Neither calculated nor measured, every value below is a machine-learned model's estimate of what the named method would find. Some random noise has been added.

Estimated interface segregation energy (referenced to the dopant inside the semiconductor, negative if the best interface site attracts it) for substitutional Be on the Si site sitting between the Ga film and the Si(111) surface (remark: an idealized interface) (ML-estimated r2SCAN): -0.6 eV.
For a system consisting of a single Ti interstitial at an interface site in the Rh/Si(001) stack (remark: an idealized interface), the ML-estimated r2SCAN dopant segregation energy (best interface site relative to the semiconductor interior, negative if the interface is preferred) is -2.8 eV.
Based on ML-estimated r2SCAN, the bulk-to-interface transfer energy (dopant energy at the best interface site minus that in the semiconductor) for the Bi-on-Si substitution placed at the Ni3Sn4 (relaxed from COD 2106093)-on-Si(001) interface (remark: an idealized interface) is estimated at -0.9 eV.
The segregation energy (best interface site versus semiconductor bulk, negative values favour pile-up) for P on the Ge sublattice located at the Ge(111)/Mo3Ge (A15) boundary (remark: an idealized interface), according to ML-estimated r2SCAN, is -2.25 eV.
Our ML-estimated r2SCAN estimate of the bulk-to-interface segregation energy for a substitutional Ga atom sitting between the HfGe film and the Si(110) surface (remark: an idealized interface) is -0.8 eV.
We consider the C49-TiSi2/Ge(110) interface with the Si-on-Ge substitution (remark: an idealized interface), for which the ML-estimated r2SCAN segregation energy per atom (most stable interface position minus a position inside the semiconductor) is -0.1 eV.
For reference, the ML-estimated r2SCAN segregation energy (best interface site versus semiconductor bulk, negative values favour pile-up) for a single Ru interstitial located at the Si(110)/Nb3Sn boundary (remark: an idealized interface) is about -3.6 eV.
We report the ML-estimated r2SCAN segregation energy per dopant atom for Zn occupying one Ge site at an interface site in the Hf5Si3/Ge(001) stack (remark: an idealized interface) as -0.8 eV.
Entry for one O atom in an interstitial position at an interface site in the Nb/Si(001) stack (remark: an idealized interface): ML-estimated r2SCAN segregation energy (final minus initial energy as the dopant leaves the semiconductor interior for the best interface site) = -0.36 eV.
Our ML-estimated r2SCAN estimate of the dopant segregation energy (positive if the dopant prefers the semiconductor interior to every interface site) for an interface between Ir2Si (Co2Si type) and Si(111) containing the Co interstitial (remark: an idealized interface) is about -1.71 eV.
For interstitial Ni at the interface of Si(001) with an overlayer of amorphous Ga0.9Al0.1O1.5 (remark: an idealized interface; a learned potential made the glass), ML-estimated r2SCAN gives the interfacial dopant segregation energy as 0.02 eV.
